{"formula": "NaNpAgBi2S8", "sg": "Cmcm", "xc": "ML-r2SCAN+rVV10", "hole mass [m_e]": 1.32}
{"formula": "TlSc31O32(O2)16", "sg": "Cm", "xc": "ML-DFT-r2SCAN", "hole mass [m_e]": 5.5}
{"formula": "KHgPO4", "sg": "I-4", "xc": "ML-DFT-r2SCAN", "hole mass [m_e]": 4.9}
{"formula": "KLiCrCl6", "sg": "R3", "xc": "ML-r2SCAN+U+rVV10", "hole mass [m_e]": 6.1}
{"formula": "CuSn(PO4)2", "sg": "P2_1/m", "xc": "ML-r2SCAN+U", "hole mass [m_e]": 8.5}
{"formula": "Sr8DyIn6Pb2Cl3O23", "sg": "P4/mmm", "xc": "ML-DFT-r2SCAN", "hole mass [m_e]": 1.27}
{"formula": "K2Sr2Ti2O7", "sg": "P-31m", "xc": "ML-DFT-r2SCAN", "hole mass [m_e]": 3.10}
{"formula": "CsK8RbAl2O8", "sg": "C2", "xc": "ML-DFT-r2SCAN", "hole mass [m_e]": 14.7}
{"formula": "K4Cu9Ag2P8O32", "sg": "C2/c", "xc": "ML-DFT-r2SCAN", "hole mass [m_e]": 12.1}
{"formula": "CsHgBr3", "sg": "P3_121", "xc": "ML-r2SCAN+rVV10", "hole mass [m_e]": 1.03}
{"formula": "K2Li4Hf3F18", "sg": "P-31m", "xc": "ML-DFT-r2SCAN", "hole mass [m_e]": 22.4}
{"formula": "Ra2Mn(PO4)2·2H2O", "sg": "P-1", "xc": "ML-r2SCAN+U", "hole mass [m_e]": 19.0}
{"formula": "C10H20Br4O3", "sg": "P-1", "xc": "ML-r2SCAN+rVV10", "hole mass [m_e]": 9.9}
{"formula": "Hg7H8N2O4", "sg": "P-1", "xc": "ML-r2SCAN+rVV10", "hole mass [m_e]": 0.97}
{"formula": "SnWF6", "sg": "P-1", "xc": "ML-r2SCAN+U", "hole mass [m_e]": 5.3}
{"formula": "Cu3Cr2ZrS6", "sg": "C2/m", "xc": "ML-DFT-r2SCAN", "hole mass [m_e]": 1.22}
{"formula": "C15H17IO3", "sg": "P-1", "xc": "ML-r2SCAN+rVV10", "hole mass [m_e]": 9.1}
{"formula": "Ca4LaTaAg2IrO12", "sg": "P-1", "xc": "ML-r2SCAN, averaged at 300 K, over all directions", "mean hole mass [mₑ]": 3.7}
{"formula": "MgNb2ZnO7", "sg": "C2/m", "xc": "ML-DFT-r2SCAN", "hole mass [m_e]": 2.83}
{"formula": "LiSrPO4", "sg": "P61", "xc": "ML-DFT-r2SCAN", "hole mass [m_e]": 9.1}
{"formula": "LaRhTeO6", "sg": "P-31c", "xc": "ML-r2SCAN+rVV10", "hole mass [m_e]": 5.5}
{"formula": "KLi6ReMoO10", "sg": "P3221", "xc": "ML-DFT-r2SCAN", "hole mass [m_e]": 9.2}
{"formula": "Cs3Ag2BiPbF12", "sg": "P312", "xc": "ML-DFT-r2SCAN", "hole mass [m_e]": 13.0}
{"formula": "KGdTe2", "sg": "R-3m", "xc": "ML-r2SCAN+rVV10", "hole mass [m_e]": 0.60}